Estimated by a model fitted to DFT

## IrGe(101) on RbDyS2(0001)
surrogate r2SCAN+rVV10 results
remark: this method failed a lab check: work of separation
work of separation: 0.43 J/m2